Machine-learning estimates, not calculations

{"formula": "ditungsten boride (001) [I4/mcm] covered by zinc(0001) [P6₃/mmc]", "xc": "ML-estimated r2SCAN+rVV10", "interfacial work of separation [J m⁻²]": 3.5}